{"compound": "β-In0.5Ga1.5O3/β-AlIn0.5Ga0.5O3 on β-Al1.25In0.25Ga0.5O3(010)", "method": "an ML model of a dielectric-dependent hybrid+SOC", "remark": "this method failed a lab check", "conduction band step from the first layer to the second layer [eV]": 0.54}